Estimated by a model fitted to DFT

ML-r2SCAN+rVV10 run on Cmcm ScGe(001) on Cmcm YGe3(010) finished: work per unit area to separate the interface into two free surfaces = 1.93 J/m^2
ML-r2SCAN+rVV10 run on aluminum(100) (Fm-3m)/Mn2Au(110) (I4/mmm) finished: work per unit area to separate the interface into two free surfaces = 2.69 J/m^2
ML-r2SCAN+rVV10 run on cadmium telluride (111)B (F-43m)/lead iodide (0001) (P63mc) finished: work per unit area to separate the interface into two free surfaces = 0.22 J/m^2
ML-r2SCAN+rVV10 run on scandium monogermanide (001) (Cmcm)/GST124(0001) (R-3m) (remark: this method failed a lab check: work of separation) finished: work per unit area to separate the interface into two free surfaces = 0.8 J/m^2
ML-r2SCAN+rVV10 run on nickel(001)–Sr-ended strontium molybdate(IV) (001) interface (remark: this method has passed no lab check, and failed one on pairs that react) finished: reversible work per unit area to separate the interface into two free surfaces = 1.47 J/m^2
ML-r2SCAN+rVV10 run on lithium(111) (Im-3m)/tantalum(110) (Im-3m) finished: work per unit area to separate the interface into two free surfaces = 2.05 J/m^2
ML-r2SCAN+rVV10 run on zinc thioaluminate (110) (Fd-3m)/chromium sulfide bromide (001) (Pmmn) finished: work per unit area to separate the interface into two free surfaces = 0.2 J/m^2
ML-r2SCAN+rVV10 run on iridium(110) (Fm-3m)/zinc gallium selenide (100) (I-4) (remark: this method failed a lab check: work of separation) finished: work per unit area to separate the interface into two free surfaces = 2.07 J/m^2
ML-r2SCAN+rVV10 run on P4/nmm InBi(001) on I-42m V3S(110) finished: work per unit area to separate the interface into two free surfaces = 1.06 J/m^2
ML-r2SCAN+rVV10 run on Cm ScAl3N4(010) [wurtzite (11-20)] on Fm-3m Ba2MgWO6(111) finished: work per unit area to separate the interface into two free surfaces = 1.59 J/m^2
ML-r2SCAN+rVV10 run on Pm-3n Nb3Pt(111) on Pm-3m RuAl(100) finished: work per unit area to separate the interface into two free surfaces = 5.87 J/m^2
ML-r2SCAN+rVV10 run on copper(100) (Fm-3m)/lutetium orthovanadate (110) (I41/amd) (remark: this method failed a lab check: work of separation) finished: work per unit area to separate the interface into two free surfaces = 0.86 J/m^2